CsSbSeS (space group P-1) by ML-r²SCAN, without spin-orbit coupling, over all directions => mean electron effective mass 0.82 electron masses